Rough figures, taken from calculations and perturbed at random.

[approximate r²SCAN] The segregation energy normalised per defect for a Σ5(210) grain boundary in Mo with O in hole 1 and S in hole 2 and its roomy atom taken out, in a 2-fold cell is about -2.13 eV.
As for a Mo Σ13(510) GB with S substituted for Mo at the open site, the segregation energy normalised per defect with approximate r²SCAN comes out at about -0.93 eV.
In the approximate r²SCAN description of the W Σ3(112) grain boundary with P substituted at the loose site, the segregation energy normalised per defect is -1.0 eV.
In this work, the segregation energy normalised per defect for a Σ9(114) grain boundary in W, second form, with Cl in hole 2 and Cl for its roomy atom at the approximate r2SCAN (Ansatz, on a learned potential's structure, mesh ang: 24) level is -2.7 eV.
